Estimates for ideal, clean interfaces

Compound  Method  Work of separation [J/m²]
cubic Ni(111) on trigonal TiTe2(0001)  ML-predicted r2SCAN+rVV10  1.62
tetragonal VNi3(112) on cubic NdB6(111)  ML-predicted r2SCAN+rVV10  3.24
Pmc21 AlInN2(010) [wurtzite (10-10)] on I4/mmm RbAgO(110)  ML-predicted r2SCAN+rVV10  1.12
P42/mnm MoO2(101) on Cmcm Y3Ge4(001)  ML-predicted r2SCAN+rVV10  2.28